A fitted model's guesses for materials that may not exist (not calculations):

B₀.₆₈Hf₀.₃Ti₀.₀₂O₁.₆₆ glass
functional: ML-r2SCAN with HSE06's shift
remark: a learned potential made the glass; this method failed a lab check
estimated Tauc-plot optical bandgap: 5.24 eV

amorphous Si79La17Al4 oxynitride with 50% N
functional: ML-r2SCAN with HSE06's shift
remark: a learned potential made the glass; this method failed a lab check
estimated Tauc-plot optical bandgap: 4.79 eV

Sn₀.₆₉Zn₀.₁₈Al₀.₁₃O₁.₇₅₅ glass
functional: ML-r2SCAN with HSE06's shift
remark: a learned potential made the glass; this method failed a lab check
estimated Tauc-plot optical bandgap: 2.39 eV

amorphous Hf93Cu7 oxide
functional: ML-r2SCAN with HSE06's shift
remark: a learned potential made the glass; this method failed a lab check
estimated Tauc-plot optical bandgap: 4.79 eV

SiGeOxNy glass (Si:Ge = 84:16, O:N = 47:53)
functional: ML-r2SCAN with HSE06's shift
remark: a learned potential made the glass; this method failed a lab check
estimated Tauc-plot optical bandgap: 4.45 eV

B₂₂S₇₈ glass
functional: ML-r2SCAN with HSE06's shift
remark: a learned potential made the glass; this method failed a lab check
estimated Tauc-plot optical bandgap: 2.72 eV

Nb₀.₆₁Zn₀.₁₅Ta₀.₁₃Te₀.₁₁O₂.₂₂ glass
functional: ML-r2SCAN with HSE06's shift
remark: a learned potential made the glass; this method failed a lab check
estimated Tauc-plot optical bandgap: 4.09 eV

SiAlOxNy glass (Si:Al = 55:45, O:N = 94:6)
functional: ML-r2SCAN with HSE06's shift
remark: a learned potential made the glass; this method failed a lab check
estimated Tauc-plot optical bandgap: 6.12 eV

HfLaOxNy glass (Hf:La = 74:26, O:N = 50:50)
functional: ML-r2SCAN with HSE06's shift
remark: a learned potential made the glass; this method failed a lab check
estimated Tauc-plot optical bandgap: 3.18 eV

InOxNy glass (O:N = 65:35)
functional: ML-r2SCAN with HSE06's shift
remark: a learned potential made the glass; this method failed a lab check
estimated Tauc-plot optical bandgap: 1.59 eV

Zr₀.₅₈Hf₀.₂₉Sc₀.₁₃O₁.₉₃₅ glass
functional: ML-r2SCAN with HSE06's shift
remark: a learned potential made the glass; this method failed a lab check
estimated Tauc-plot optical bandgap: 5.17 eV

Nb₀.₈₇Hf₀.₁₃O₂.₄₃₅ glass
functional: ML-r2SCAN with HSE06's shift
remark: a learned potential made the glass; this method failed a lab check
estimated Tauc-plot optical bandgap: 4.19 eV

amorphous W76Al24 oxynitride with 47% N
functional: ML-r2SCAN with HSE06's shift
remark: a learned potential made the glass; this method failed a lab check
estimated Tauc-plot optical bandgap: 3.09 eV

P₁₄Te₈₆ glass
functional: ML-r2SCAN with HSE06's shift
remark: a learned potential made the glass; this method failed a lab check
estimated Tauc-plot optical bandgap: 0.48 eV

SiHfOxNy glass (Si:Hf = 60:40, O:N = 95:5)
functional: ML-r2SCAN with HSE06's shift
remark: a learned potential made the glass; this method failed a lab check
estimated Tauc-plot optical bandgap: 5.50 eV

amorphous Si12Te78Se10
functional: ML-r2SCAN with HSE06's shift
remark: a learned potential made the glass; this method failed a lab check
estimated Tauc-plot optical bandgap: 0.68 eV

As₈Sb₃₀Se₆₂ glass
functional: ML-r2SCAN with HSE06's shift
remark: a learned potential made the glass; this method failed a lab check
estimated Tauc-plot optical bandgap: 1.37 eV

P₄₇Sb₃₂Se₂₁ glass
functional: ML-r2SCAN with HSE06's shift
remark: a learned potential made the glass; this method failed a lab check
estimated Tauc-plot optical bandgap: 0.65 eV

Ge₂₆S₆₇Sb₇ glass
functional: ML-r2SCAN with HSE06's shift
remark: a learned potential made the glass; this method failed a lab check
estimated Tauc-plot optical bandgap: 2.36 eV

Ta₀.₃₁Zr₀.₂₉Nb₀.₂₆Ge₀.₁₄O₂.₂₈₅ glass
functional: ML-r2SCAN with HSE06's shift
remark: a learned potential made the glass; this method failed a lab check
estimated Tauc-plot optical bandgap: 4.49 eV

HfAlLaOxNy glass (Hf:Al:La = 41:33:26, O:N = 50:50)
functional: ML-r2SCAN with HSE06's shift
remark: a learned potential made the glass; this method failed a lab check
estimated Tauc-plot optical bandgap: 3.48 eV

Sr₀.₅₂Nb₀.₄Ta₀.₀₈O₁.₇₂ glass
functional: ML-r2SCAN with HSE06's shift
remark: a learned potential made the glass; this method failed a lab check
estimated Tauc-plot optical bandgap: 4.81 eV

amorphous Hf64Ni32Al4 oxide
functional: ML-r2SCAN with HSE06's shift
remark: a learned potential made the glass; this method failed a lab check
estimated Tauc-plot optical bandgap: 4.79 eV

GeTiOxNy glass (Ge:Ti = 73:27, O:N = 86:14)
functional: ML-r2SCAN with HSE06's shift
remark: a learned potential made the glass; this method failed a lab check
estimated Tauc-plot optical bandgap: 3.93 eV

Ca₁₅S₄₄Te₄₁ glass
functional: ML-r2SCAN with HSE06's shift
remark: a learned potential made the glass; this method failed a lab check
estimated Tauc-plot optical bandgap: 1.02 eV

Al₀.₃₇Zr₀.₂₉La₀.₂₃Nb₀.₁₁O₁.₇₅₅ glass
functional: ML-r2SCAN with HSE06's shift
remark: a learned potential made the glass; this method failed a lab check
estimated Tauc-plot optical bandgap: 4.75 eV

Ge₀.₅₈W₀.₂Zn₀.₁₆Sn₀.₀₆O₂.₀₄ glass
functional: ML-r2SCAN with HSE06's shift
remark: a learned potential made the glass; this method failed a lab check
estimated Tauc-plot optical bandgap: 4.37 eV

Sc₀.₃₅Ga₀.₂₃Si₀.₂₃B₀.₁₉O₁.₆₁₅ glass
functional: ML-r2SCAN with HSE06's shift
remark: a learned potential made the glass; this method failed a lab check
estimated Tauc-plot optical bandgap: 5.69 eV

amorphous Al82Hf15Si3 oxynitride with 34% N
functional: ML-r2SCAN with HSE06's shift
remark: a learned potential made the glass; this method failed a lab check
estimated Tauc-plot optical bandgap: 4.43 eV

Ta₀.₆₁La₀.₃₃Hf₀.₀₆O₂.₁₄ glass
functional: ML-r2SCAN with HSE06's shift
remark: a learned potential made the glass; this method failed a lab check
estimated Tauc-plot optical bandgap: 4.94 eV

Al₁₉Ge₉Te₇₂ glass
functional: ML-r2SCAN with HSE06's shift
remark: a learned potential made the glass; this method failed a lab check
estimated Tauc-plot optical bandgap: 0.76 eV

As₇S₁₁Se₃Te₇₉ glass
functional: ML-r2SCAN with HSE06's shift
remark: a learned potential made the glass; this method failed a lab check
estimated Tauc-plot optical bandgap: 0.55 eV